- Al3Li9Rb2H20 [R3]: ML-r²SCAN+rVV10 in-plane (ab) electron effective mass 0.73 m_e
- Ac2NaKSe4 [R-3m]: ML-r²SCAN+rVV10 in-plane (ab) electron effective mass 0.52 m_e
- ZnGeTe2 [P4/nmm]: ML-r²SCAN+rVV10 in-plane (ab) electron effective mass 0.144 m_e
- BaCsSbCl6 [P312]: ML-r²SCAN+rVV10 in-plane (ab) electron effective mass 1.67 m_e